Learned estimates of DFT results (not calculations)

Fe2 Pt1 Ti1 [P4/mmm], Fe vacancy (V_Fe) diffusion, path: the easiest / ML-r²SCAN on a learned potential's paths / activation barrier for hopping 0.97 eV
zincblende AlN, N vacancy (V_N) diffusion, ion charge: -3, path: the easiest / ML-r²SCAN on a learned potential's paths / activation barrier for hopping 3.19 eV
Ba1 P4 Pd8 [I4/m], Pd vacancy (V_Pd) diffusion, path: the easiest / ML-r²SCAN on a learned potential's paths / activation barrier for hopping 1.04 eV
KC₆O₃NH₂F₂ [P-1], K vacancy (V_K) diffusion, ion charge: 1, path: the easiest / ML-r²SCAN+rVV10 on a learned potential's paths / activation barrier for hopping 0.56 eV
Ag3 Ca1 Nb11 O30 [R3], diffusion of interstitial Nb, ion charge: 2, path: the easiest / ML-r²SCAN on a learned potential's paths / activation barrier for hopping 2.23 eV
Ag1 K2 Sb1 Te4 [I4₁/a], Ag vacancy (V_Ag) diffusion, ion charge: 1, path: the easiest / ML-HSE06 on a learned potential's paths / activation barrier for hopping 0.67 eV
Al1 Cd2 Cu1 Te4 [I-42m], diffusion of interstitial Cu, ion charge: 2, path: the easiest / ML-HSE06 on a learned potential's paths / activation barrier for hopping 0.27 eV
LiAlSe2 [I-42d], Li migration by the interstitial mechanism, charge: 1, path: the easiest / ML-HSE06 on a learned potential's paths / activation barrier for hopping 0.37 eV
Al3 Si4 W5 [P4/mbm], diffusion of interstitial Al, path: the easiest / ML-r²SCAN on a learned potential's paths / activation barrier for hopping 0.55 eV
V3Ag [Pm-3n], V migration by the interstitial mechanism, path: the easiest / ML-r²SCAN on a learned potential's paths / activation barrier for hopping 0.30 eV
Ba6Ca4Al2Ga5Ni3 [C2/m], Ni migration by the vacancy mechanism, path: the easiest / ML-r²SCAN on a learned potential's paths / activation barrier for hopping 1.44 eV
Ge3Rh2 [P4132], Ge migration by the interstitial mechanism, path: the easiest / ML-r²SCAN on a learned potential's paths / activation barrier for hopping 0.32 eV
Pb1 Se2 [P2₁/c], Se vacancy (V_Se) diffusion, ion charge: -2, path: the easiest / ML-r²SCAN on a learned potential's paths / activation barrier for hopping 0.51 eV
C₁₇H₁₆O₂S [P-1], C vacancy (V_C) diffusion, ion charge: 2, path: the easiest / ML-r²SCAN on a learned potential's paths / activation barrier for hopping 1.01 eV
CaS [Fm-3m], S migration by the interstitial mechanism, path: the easiest / ML-HSE06 on a learned potential's paths / activation barrier for hopping 0.34 eV
ordered TmIn₀.₂₅Al₃.₇₅ [R-3m], Al vacancy (V_Al) diffusion, path: the easiest / ML-r²SCAN on a learned potential's paths / activation barrier for hopping 0.64 eV
As6 O12 Ta1 [R-3], O vacancy (V_O) diffusion, path: the easiest / ML-r²SCAN on a learned potential's paths / activation barrier for hopping 0.82 eV
P1 Sc2 Se1 [I4mm], diffusion of interstitial Se, path: the easiest / ML-r²SCAN on a learned potential's paths / activation barrier for hopping 0.46 eV
Au1 O1 Rb5 [C2/c], Au vacancy (V_Au) diffusion, ion charge: 2, path: the easiest / ML-r²SCAN on a learned potential's paths / activation barrier for hopping 0.80 eV
Ga1 La7 Sb8 [F-43m], diffusion of interstitial La, ion charge: 3, path: the easiest / ML-HSE06 on a learned potential's paths / activation barrier for hopping 1.19 eV
Sr2CrN3 [P-1], N migration by the vacancy mechanism, charge: -3, path: the easiest / ML-HSE06 on a learned potential's paths / activation barrier for hopping 1.34 eV
K1 Na1 Te1 [P4/nmm], diffusion of interstitial Na, ion charge: 1, path: the easiest / ML-r²SCAN+rVV10 on a learned potential's paths / activation barrier for hopping 0.33 eV
Bi1 Nb1 O4 [C2/c], O vacancy (V_O) diffusion, ion charge: -2, path: the easiest / ML-HSE06 on a learned potential's paths / activation barrier for hopping 0.61 eV
Al16Zn7CuPd16Pt8 [P63/mmc], Zn migration by the vacancy mechanism, path: the easiest / ML-r²SCAN on a learned potential's paths / activation barrier for hopping 1.08 eV